Every entry in this file is a machine-learned estimate of what the listed functional would return, not a calculated or measured result. Some random noise has been added.

For SiGe, ordered as zinc blende (the real alloy is random) containing the Ag_Si substitutional defect and one Br atom in place of a host Si atom as nearest neighbours, the pair stabilization energy (energy saved by combining two neutral defects into a neutral complex) at the estimated HSE06 level of theory is about 2.0 eV.
Density functional theory with estimated HSE06 puts the interstitial detachment energy (cost of moving the added interstitial far from the cluster, all species neutral) for the BV complex in germanium after capturing an interstitial Ru atom at about 4.50 eV.
The estimated HSE06 number for the pair binding energy (neutral charge states, negative if unbound) of an interstitial Na atom in the first coordination shell of one W atom in an interstitial position in SiGe is 0.8 eV.
In this work, the binding energy (separated minus paired, all defects neutral) for P at a site normally held by Ge in the first coordination shell of the Pt-on-Si substitution in SiGe, ordered as zinc blende (the real alloy is random) at the estimated HSE06 level is 1.4 eV.
Estimated HSE06 pairing energy (isolated neutral defects minus neutral pair, positive if bound) for Cr occupying one Ge site and a single Nb interstitial in adjacent positions in the Ge (Fd-3m) lattice: 2.9 eV.
Here the defect-pair binding energy (all species neutral, positive for attraction) for the first-neighbour pair formed by one Mn atom in place of a host Si atom and one Co atom in place of a host Si atom in SiGe (F-43m) is given by estimated HSE06 as about 0.5 eV.
